Surrogate-model predictions

wurtzite GaN, complex of a single Si atom replacing Ga and Se at a site normally held by N at nearest-neighbour separation by ML-predicted HSE06 → binding energy when E_F lies at mid-gap -0.77 eV
4H-SiC in P63mc, first-neighbour pair formed by the B-on-Si substitution and Co at an interstitial site by ML-HSE06 (remark: shallow levels aren't counted) → +1/0 ionization level above the VBM 1.38 eV